Calculated results with some random noise added

approximate HSE06 gives a Mg–Cl defect pair (Mg_Zr–Cl_O) in monoclinic zirconium dioxide (remark: the host may rearrange around Cl_O–Mg_Zr(+1)) an ε(+1/-1) − E_v of 0.92 eV.
approximate HSE06 predicts that a Ta–Mg defect pair (Ta_Hf–Mg_Hf) in baddeleyite-type hafnia has an ε(-1/-2) − E_v of 4.88 eV.
approximate HSE06 gives a Sr–Al defect pair (Sr_Hf–Al_Zr) in monoclinic ordered Hf0.5Zr0.5O2 [Pc, No. 7] (chemically ordered alloy) (remark: the host may rearrange around Al_Zr–Sr_Hf(0); the host may rearrange around Al_Zr(+1); the host may rearrange around Sr_Hf(+2)) a binding energy E_b (Fermi level at the host's own trapped hole's level, energy released on pairing) of 0.8 eV.
approximate HSE06 predicts that Sb interstitial migration in bixbyite yttria [Ia-3, No. 206] (+5 charge state) (remark: r2SCAN's barrier changed by -0.42 eV from the smaller supercell to the larger, so it may not be converged in the cell's size; In r2SCAN a form with the displaced host atom further from the guest, or the host further rearranged, lies up to 0.3 eV below the lowest compact form) has an energy barrier for three-dimensional migration of 2.28 eV.